# A fitted model's guesses

Calculations on glassy 69Ga2O3·31Ta2O5 with ML-r2SCAN (remark: a learned potential made the glass) yield a static relative permittivity ε_r of 12.7. With ML-r2SCAN, we obtain for melt-quenched amorphous Si₀.₉₄Zr₀.₀₆O₁.₃₃₃N₀.₄₄₄ (remark: a learned potential made the glass) a static relative permittivity ε_r of 5.45. With ML-r2SCAN, we obtain for melt-quenched amorphous (SrO)₀.₈₈₃(Al₂O₃)₀.₁₁₇ (remark: a learned potential made the glass) a static relative permittivity ε_r of 12.9. With ML-r2SCAN, we obtain for melt-quenched amorphous Al₃₀B₁₁H₅₉ (at.%, 2.175 g/cc) (remark: a learned potential made the glass) a static relative permittivity ε_r of 11.1. Calculations on melt-quenched amorphous (In₂O₃)₀.₅₀₈(SiO₂)₀.₄₃₈(Lu₂O₃)₀.₀₅₅ with ML-r2SCAN (remark: a learned potential made the glass) yield a static relative permittivity ε_r of 12.4. With ML-r2SCAN, we obtain for melt-quenched amorphous (SiO₂)₀.₆₅₈(P₂O₅)₀.₁₃₇(B₂O₃)₀.₁₀₆(ZnO)₀.₀₉₉ (remark: a learned potential made the glass) a static relative permittivity ε_r of 4.31. Calculations on amorphous Al88Sr12 oxynitride with 50% N with ML-r2SCAN (remark: a learned potential made the glass) yield a static relative permittivity ε_r of 10.1. Calculations on melt-quenched amorphous (SiO₂)₀.₈₃₇(B₂O₃)₀.₀₈₁(La₂O₃)₀.₀₈₁ with ML-r2SCAN (remark: a learned potential made the glass) yield a static relative permittivity ε_r of 5.97. With ML-r2SCAN, we obtain for amorphous S81Ta19 oxide (remark: a learned potential made the glass) a static relative permittivity ε_r of 8.3. With ML-r2SCAN, we obtain for melt-quenched amorphous (Al₂O₃)₀.₆₃₆(B₂O₃)₀.₂₃₄(HfO₂)₀.₁₃₁ (remark: a learned potential made the glass) a static relative permittivity ε_r of 8.0. With ML-r2SCAN, we obtain for amorphous Mg61Ga32Sn7 oxide (remark: a learned potential made the glass) a static relative permittivity ε_r of 11.1. With ML-r2SCAN, we obtain for melt-quenched amorphous Te₅₆Se₄₄ (at.%) (remark: a learned potential made the glass) a static relative permittivity ε_r of 26.7. Calculations on melt-quenched amorphous Si₀.₄₄Ga₀.₄₄Zr₀.₁₂O₁.₂₉₅N₀.₃₂₄ with ML-r2SCAN (remark: a learned potential made the glass) yield a static relative permittivity ε_r of 9.5. With ML-r2SCAN, we obtain for melt-quenched amorphous (ZnO)₀.₅₀₃(SnO₂)₀.₃₅₄(In₂O₃)₀.₀₉₁(Ga₂O₃)₀.₀₅₁ (remark: a learned potential made the glass) a static relative permittivity ε_r of 14.6. With ML-r2SCAN, we obtain for melt-quenched amorphous (Al₂O₃)₀.₈(Nb₂O₅)₀.₂ (remark: a learned potential made the glass) a static relative permittivity ε_r of 11.4. Calculations on amorphous Si44B34Nb22 oxide with ML-r2SCAN (remark: a learned potential made the glass) yield a static relative permittivity ε_r of 5.73. With ML-r2SCAN, we obtain for amorphous Hf46Ti43Ni11 oxide (remark: a learned potential made the glass) a static relative permittivity ε_r of 22.6. Calculations on melt-quenched amorphous (Ta₂O₅)₀.₂₉₈(Al₂O₃)₀.₂₁₈(MgO)₀.₃₈₇(B₂O₃)₀.₀₉₇ with ML-r2SCAN (remark: a learned potential made the glass) yield a static relative permittivity ε_r of 11.9. With ML-r2SCAN, we obtain for amorphous Pb51Ta49 oxide (remark: a learned potential made the glass) a static relative permittivity ε_r of 21.7. Calculations on melt-quenched amorphous (SnO₂)₀.₄₃₂(TiO₂)₀.₂₆₁(La₂O₃)₀.₁₃₆(HfO₂)₀.₁₇ with ML-r2SCAN (remark: a learned potential made the glass) yield a static relative permittivity ε_r of 19.6. Calculations on amorphous Nb oxynitride with 61% N with ML-r2SCAN (remark: a learned potential made the glass) yield a static relative permittivity ε_r of 32.9. With ML-r2SCAN, we obtain for melt-quenched amorphous Si₀.₇₈B₀.₂₂O₀.₉₈₅N₀.₆₀₄ (remark: a learned potential made the glass) a static relative permittivity ε_r of 5.06. With ML-r2SCAN, we obtain for melt-quenched amorphous (Ta₂O₅)₀.₅₄₅(ZrO₂)₀.₃₇₄(Y₂O₃)₀.₀₈₁ (remark: a learned potential made the glass) a static relative permittivity ε_r of 19.9. Calculations on melt-quenched amorphous Si₆₈B₂₆H₆ (2.823 g/cc) with ML-r2SCAN (remark: a learned potential made the glass) yield a static relative permittivity ε_r of 21.4. With ML-r2SCAN, we obtain for melt-quenched amorphous (Al₂O₃)₀.₈₂₇(La₂O₃)₀.₀₉₆(SiO₂)₀.₀₇₇ (remark: a learned potential made the glass) a static relative permittivity ε_r of 10.1. Calculations on melt-quenched amorphous Ge₂₃Sb₄₁Se₃₆ (at.%) with ML-r2SCAN (remark: a learned potential made the glass) yield a static relative permittivity ε_r of 29.1. With ML-r2SCAN, we obtain for melt-quenched amorphous (Ga₂O₃)₀.₅₈₇(SiO₂)₀.₃₆₅(MgO)₀.₀₄₈ (remark: a learned potential made the glass) a static relative permittivity ε_r of 9.1. Calculations on amorphous Ti66Ta14La10Al10 oxide with ML-r2SCAN (remark: a learned potential made the glass) yield a static relative permittivity ε_r of 25.7. Calculations on melt-quenched amorphous (SiO₂)₀.₇₅(MgO)₀.₁₈(GeO₂)₀.₀₇ with ML-r2SCAN (remark: a learned potential made the glass) yield a static relative permittivity ε_r of 4.93. Calculations on melt-quenched amorphous (ZrO₂)₀.₈₃(TiO₂)₀.₁₇ with ML-r2SCAN (remark: a learned potential made the glass) yield a static relative permittivity ε_r of 24.7. With ML-r2SCAN, we obtain for amorphous Ba67Ca22B11 oxide (remark: a learned potential made the glass) a static relative permittivity ε_r of 16.2. With ML-r2SCAN, we obtain for amorphous Si72P16B7La5 oxide (remark: a learned potential made the glass) a static relative permittivity ε_r of 4.55.